(001)-oriented Rb$_2$Pu$_2$TiS$_6$ surface (C2/m, #12); ML-r²SCAN+rVV10; ionization potential: 1.40 eV
(11-20)-oriented ZnTe surface (R-3, #148); ML-r²SCAN+rVV10; ionization potential: 5.47 eV
(0001)-oriented rhombohedral GdOF surface; ML-r2SCAN meta-GGA; ionization potential: 6.54 eV
(110)-oriented Sr$_2$NpO$_2$N$_2$ surface (I4/mmm, #139); ML-r2SCAN meta-GGA; ionization potential: 3.46 eV
(103)-oriented SrY$_3$HfN$_5$ surface (P2/m, #10); ML-r2SCAN meta-GGA; ionization potential: 3.08 eV
(010)-oriented RbTiTe$_2$ surface (C2/c, #15); ML-r2SCAN meta-GGA; ionization potential: 3.81 eV
(100)-oriented ordered Cd$_{0.5}$Zn$_{0.5}$Se surface (I-42d, #122); ML-r²SCAN+rVV10; ionization potential: 5.90 eV
(11-2)-oriented Sr$_3$IrO$_6$ surface (P2$_1$/c, #14); ML-r2SCAN meta-GGA; ionization potential: 4.81 eV
Sr3CdWO6 (R-3c), (11-20) surface; ML-r2SCAN meta-GGA; ionization potential: 2.08 eV
(110)-oriented ZnV$_2$O$_6$ surface (P-1, #2); ML-r²SCAN+U; ionization potential: 8.44 eV
CsZnSb (Pnma), (100) surface; ML-r2SCAN meta-GGA; ionization potential: 1.74 eV
(110)-oriented Rb$_2$LiInF$_6$ surface (Fm-3m, #225); ML-r2SCAN meta-GGA; ionization potential: 8.35 eV
(011)-oriented ZnInAlO$_4$ surface (Cmcm, #63); ML-r²SCAN+rVV10; ionization potential: 6.54 eV
(100)-oriented K$_2$TiCr$_7$O$_{13}$ surface (Pmc2$_1$, #26); ML-r²SCAN+U; ionization potential: 2.51 eV
(010)-oriented ordered Cd$_{0.5}$Zn$_{0.5}$O surface (Cm, #8); ML-r2SCAN meta-GGA; ionization potential: 5.67 eV
(001)-oriented Rb$_2$Ba(CoN)$_4$ surface (I4/mcm, #140); ML-r2SCAN meta-GGA; ionization potential: 1.21 eV
(101)-oriented KAlSe$_2$ surface (I4/mcm, #140); ML-r²SCAN+rVV10; ionization potential: 5.37 eV
(100)-oriented KTaF$_6$ surface (Fm-3m, #225); ML-r2SCAN meta-GGA; ionization potential: 9.91 eV
(010)-oriented ZnScNb$_2$N$_5$ surface (Cmcm, #63); ML-r2SCAN meta-GGA; ionization potential: 5.30 eV
(31-1)-oriented Ca$_8$Mg$_8$(AsO$_4$)$_7$(TaO$_4$)I$_8$ surface (C2, #5); ML-r2SCAN meta-GGA; ionization potential: 5.91 eV
(0001)-oriented Li$_3$YSnS$_4$ surface (R-3, #148); ML-r2SCAN meta-GGA; ionization potential: 4.54 eV
Ca2MgAsP (C2/m), (100) surface; ML-r2SCAN meta-GGA; ionization potential: 3.67 eV
(001)-oriented K$_2$Pd$_3$O$_4$ surface (Immm, #71); ML-r2SCAN meta-GGA; ionization potential: 1.21 eV
(101)-oriented AgYS$_2$ surface (I4$_1$/amd, #141); ML-r2SCAN meta-GGA; ionization potential: 5.17 eV
(101)-oriented CaZrSe$_3$ surface (Pnma, #62); ML-r2SCAN meta-GGA; ionization potential: 5.67 eV
Co₂NaF₅ (Cmcm), (011) surface plane; ML-r²SCAN+U; ionization potential: 6.07 eV
(0001)-oriented Na$_3$PuBr$_6$ surface (R3, #146); ML-r²SCAN+rVV10; ionization potential: 5.63 eV
NiCr2O7 (R-3), (3-2-12) surface; ML-r²SCAN+U; ionization potential: 8.36 eV
(0001)-oriented TiHf$_2$N$_4$ surface (P-3m1, #164); ML-r²SCAN+rVV10; ionization potential: 6.39 eV
(0001)-oriented Cd$_8$Fe$_2$O$_{11}$ surface (P-3m1, #164); ML-r2SCAN meta-GGA; ionization potential: 5.41 eV
(10-12)-oriented Ba$_4$Ti$_3$MnGe$_{12}$O$_{36}$ surface (P-6c2, #188); ML-r²SCAN+U; ionization potential: 6.16 eV
CsAlO2 (P4/nmm), (001) surface; ML-r²SCAN+rVV10; ionization potential: 2.73 eV